Machine-learning estimates, not calculations

monoclinic HfO2 (P21/c), nearest-neighbor pair of interstitial Li and Y at a Hf site by ML-estimated HSE06 => binding energy of the -2 complex -0.02 eV
θ-Al2O3, C on Al's site next to a vacancy of Al by surrogate HSE06 => stabilization energy of the pair in C_Al(+1) + v_Al(-2) → C_Al–v_Al(-1) 1.89 eV
bixbyite In2O3, extra C atom between lattice sites and N at a site normally held by O side by side by ML-estimated HSE06 => defect-pair binding energy for N_O(+1) + C_i(+4) → N_O–C_i(+5) -0.1 eV
wurtzite GaN, Mn-on-Ga substitution in the first coordination shell of C at an interstitial site by surrogate HSE06 => binding energy in the neutral charge state 1.91 eV
c-Si, nearest-neighbour configuration of the Al_Si substitutional defect and Ga at a site normally held by Si by ML-HSE06 => fixed-charge binding energy (q = 0) 0.6 eV
α-quartz SiO2 (P3221), complex of an interstitial Cr atom and a single K interstitial at nearest-neighbour separation by ML-estimated HSE06 => energy released by the reaction Cr_i(+2) + K_i(+1) → Cr_i–K_i(+3) -1.42 eV